Values estimated by a neural network for known or invented materials:

trigonal nickel tin telluride NiSn4Te8 in P3m1, no. 156 by ML-r2SCAN+rVV10 -> E_form -0.16 eV/atom